According to ML-r2SCAN+rVV10 with HSE06 band edges, an YScO3(100)/CdTe(110) stack has a band offset VBM(film) − VBM(substrate) of -2.19 eV.

According to ML-r2SCAN+rVV10 with HSE06 band edges, a Ba3MgNb2O9(11-20)/NiF2(100) stack has a band offset VBM(film) − VBM(substrate) of 0.70 eV.

According to ML-r2SCAN+rVV10 with HSE06 band edges, an AlInAs2(001) [zincblende (100)]/Si(100) stack, coincidence cell 4 has a band offset VBM(film) − VBM(substrate) of -0.24 eV.

At the ML-r2SCAN+rVV10 with HSE06 band edges level, C2221 BaNb2O6(010) on F-43m ZnSe(110) shows a band offset VBM(film) − VBM(substrate) of -2.70 eV.

At the ML-r2SCAN+rVV10 with HSE06 band edges level, a ScAl3C3(10-10)/hexagonal CuI(0001)A stack shows a band offset VBM(film) − VBM(substrate) of 0.67 eV.

At the ML-r2SCAN+rVV10 with HSE06 band edges level, a ScAlN2(010) [wurtzite (10-10)]/BaO2(001) stack shows a band offset VBM(film) − VBM(substrate) of 1.20 eV.

According to ML-r2SCAN+rVV10 with HSE06 band edges, a Ba2ZnSb2(010)/FeSe2(001) stack has a band offset VBM(film) − VBM(substrate) of 0.53 eV.

At the ML-r2SCAN+rVV10 with HSE06 band edges level, a BaTiF6(11-20)/TeO2(101) stack, coincidence cell 2 shows a band offset VBM(film) − VBM(substrate) of -3.33 eV.

According to ML-r2SCAN+rVV10 with HSE06 band edges, F-43m SiGe(110) on P42/mnm TiO2(110) has a band offset VBM(film) − VBM(substrate) of 2.78 eV.

At the ML-r2SCAN+rVV10 with HSE06 band edges level, Pmc21 ScAlN2(100) [wurtzite (11-20)] on Ima2 Sr2In2O5(110) shows a band offset VBM(film) − VBM(substrate) of 0.69 eV.

According to ML-r2SCAN+rVV10 with HSE06 band edges, a SmSF(001)/SrO2(001) stack (remark: 4f levels left out) has a band offset VBM(film) − VBM(substrate) of -0.46 eV.

At the ML-r2SCAN+rVV10 with HSE06 band edges level, a Mg2Ge(111)/BiGaO3(010) stack, coincidence cell 3 shows a band offset VBM(film) − VBM(substrate) of 2.68 eV.

According to ML-r2SCAN+rVV10 with HSE06 band edges, a SiO2(001) [P41212]/TaON(100) stack has a band offset VBM(film) − VBM(substrate) of -1.82 eV.

At the ML-r2SCAN+rVV10 with HSE06 band edges level, a ZnGa2O4(111)/MnSe(100) stack shows a band offset VBM(film) − VBM(substrate) of -2.95 eV.

At the ML-r2SCAN+rVV10 with HSE06 band edges level, an YSF(10-10)/SrMg2Sb2(0001) stack shows a band offset VBM(film) − VBM(substrate) of -3.00 eV.

At the ML-r2SCAN+rVV10 with HSE06 band edges level, a NaMgAs(001)/RbSmS2(10-14) stack (remark: 4f levels left out) shows a band offset VBM(film) − VBM(substrate) of 1.50 eV.

According to ML-r2SCAN+rVV10 with HSE06 band edges, R-3m CuCrO2(1-102) on I-42d CuGaS2(101) has a band offset VBM(film) − VBM(substrate) of -0.52 eV.

According to ML-r2SCAN+rVV10 with HSE06 band edges, a TiO2(100) [P42/mnm]/GaPO4(0001) stack, coincidence cell 2 has a band offset VBM(film) − VBM(substrate) of 0.93 eV.

At the ML-r2SCAN+rVV10 with HSE06 band edges level, P42/nmc Zn3P2(100) on Pnma YFeO3(001) shows a band offset VBM(film) − VBM(substrate) of 2.42 eV.

According to ML-r2SCAN+rVV10 with HSE06 band edges, an AlN(10-10)/AgCl(110) stack has a band offset VBM(film) − VBM(substrate) of -0.37 eV.

According to ML-r2SCAN+rVV10 with HSE06 band edges, a Ge(111)/Tl2PtCl6(111) stack has a band offset VBM(film) − VBM(substrate) of 1.89 eV.

According to ML-r2SCAN+rVV10 with HSE06 band edges, Fdd2 Au2O3(110) on P-43m Cu3NbSe4(110) has a band offset VBM(film) − VBM(substrate) of -0.51 eV.

According to ML-r2SCAN+rVV10 with HSE06 band edges, a SrMnO3(110)/Ta3N5(110) stack has a band offset VBM(film) − VBM(substrate) of -1.21 eV.

According to ML-r2SCAN+rVV10 with HSE06 band edges, P-3m1 BaMg2Bi2(10-11) on R-3c Al2O3(01-12) has a band offset VBM(film) − VBM(substrate) of 4.94 eV.